Machine-learning estimates, not calculations

| compound | functional | remark | interfacial work of separation [J m⁻²] |
|---|---|---|---|
| orthorhombic PtO$_2$(110) on rhombohedral CaCN$_2$(01$\bar{1}$2) | ML-predicted r2SCAN+rVV10 | - | 1.22 |
| Pm-3m RbCaF3(100) on F-43m NbRuSb(100) | ML-predicted r2SCAN+rVV10 | - | 0.85 |
| cubic MgCu$_2$(100) on tetragonal NbIr(101) | ML-predicted r2SCAN+rVV10 | - | 3.25 |
| cubic InTe(100) on cubic GeTe(111) | ML-predicted r2SCAN+rVV10 | this method failed a lab check: work of separation | 0.49 |
| P42/ncm AuBr(001) on Cmce Ba2PdF6(100) | ML-predicted r2SCAN+rVV10 | - | 0.17 |
| La(111)–NaCl(110) interface | ML-predicted r2SCAN+rVV10 | this method failed a lab check: a work of adhesion's change between two substrates | 0.71 |
| I4/mmm Sr2TiO4(001) on R-3m CdCl2(0001) | ML-predicted r2SCAN+rVV10 | - | 0.28 |
| orthorhombic FeAl$_6$(001) on triclinic Te$_3$SeO$_8$(001) | ML-predicted r2SCAN+rVV10 | this method failed a lab check: work of separation | 1.18 |
| Fm-3m Pb(110) on P-3m1 SrMg2N2(0001) | ML-predicted r2SCAN+rVV10 | this method failed a lab check: work of separation | 0.7 |
| Pt$_3$Sn(111)–Ta-terminated Ta$_2$N(0001) interface | ML-predicted r2SCAN+rVV10 | this method has passed no lab check, and failed one on pairs that react | 5.52 |
| cubic Fe$_3$Al(100) on orthorhombic PdP$_2$O$_6$(010) | ML-predicted r2SCAN+rVV10 | this method failed a lab check: work of separation | 1.29 |
| tetragonal BaWO$_4$(001) on rhombohedral La$_4$Ti$_3$O$_{12}$(10$\bar{1}$4) | ML-predicted r2SCAN+rVV10 | - | 0.95 |
| tetragonal MoO$_2$(101) on orthorhombic CrB$_4$(100) | ML-predicted r2SCAN+rVV10 | - | 3.48 |
| cubic TiN(100) on cubic MgS(100) | ML-predicted r2SCAN+rVV10 | this method failed a lab check: work of separation | 0.59 |
| hexagonal Hf$_2$S(0001) on tetragonal Nb$_4$O$_5$(201) | ML-predicted r2SCAN+rVV10 | - | 3.6 |
| CuPd(110)–TiN(110) interface | ML-predicted r2SCAN+rVV10 | this method has passed no lab check, and failed one on pairs that react | 3.28 |
| P4/mmm Sr2Nb5O9(001) on P63/mmc BaAgP(10-10) | ML-predicted r2SCAN+rVV10 | this method failed a lab check: work of separation | 0.74 |
| hexagonal Co(10$\bar{1}$0) on cubic Nb$_3$Sn(110) | ML-predicted r2SCAN+rVV10 | - | 4.21 |
| Pm-3m AuZn(100) on Pnma ZrPtGe(100) | ML-predicted r2SCAN+rVV10 | - | 3.47 |
| Rh(001)–TiSi-terminated Ti$_5$Si$_3$(10$\bar{1}$1) interface | ML-predicted r2SCAN+rVV10 | this method has passed no lab check, and failed one on pairs that react | 5.57 |
| orthorhombic FeB(110) on orthorhombic BaZnOS(010) | ML-predicted r2SCAN+rVV10 | this method failed a lab check: work of separation | 0.86 |
| orthorhombic LaRh(010) on hexagonal Li$_3$As(10$\bar{1}$1) | ML-predicted r2SCAN+rVV10 | this method failed a lab check: work of separation | 1.02 |
| tetragonal BaMoO$_4$(101) on tetragonal Cu$_2$ZnSnS$_4$(001) | ML-predicted r2SCAN+rVV10 | - | 0.6 |
| Co(0001) on CaTiO3(100) (orthorhombic perovskite structure) | ML-predicted r2SCAN+rVV10 | this method failed a lab check: a work of adhesion's change between two substrates | 1.29 |
| trigonal PtSe$_2$(0001) on cubic BAs(111)A | ML-predicted r2SCAN+rVV10 | this method failed a lab check: work of separation | 0.92 |
| hexagonal AlTi$_4$N$_3$(0001) on hexagonal AlN(10$\bar{1}$0) | ML-predicted r2SCAN+rVV10 | this method failed a lab check: work of separation | 3.64 |
| tetragonal ZnCN$_2$(110) on monoclinic BiO$_2$(111) | ML-predicted r2SCAN+rVV10 | - | 0.7 |
| tetragonal W$_2$B(211) on tetragonal Sn(101) | ML-predicted r2SCAN+rVV10 | - | 2.67 |
| PdCoO2(0001) [R-3m] on top of BaNiO3(10-10) [P63/mmc] | ML-predicted r2SCAN+rVV10 | this method failed a lab check: work of separation | 1.79 |
| P-62m TaN(10-10) on Fd-3m LuRh2(111) | ML-predicted r2SCAN+rVV10 | - | 4.19 |
| Pnma PtSi(100) on Fm-3m Ac(100) | ML-predicted r2SCAN+rVV10 | - | 2.76 |
| tetragonal TaP(103) on orthorhombic BaPd(010) | ML-predicted r2SCAN+rVV10 | - | 1.42 |